Machine-learning estimates, not calculations

| Compound | Space group | System | Theory | Rate-limiting migration barrier [eV] |
|---|---|---|---|---|
| SiC | P63mc | vacancy-assisted Bi on C sites (with V_C) in charge state -1, 4H | ML-HSE06 | 4.82 |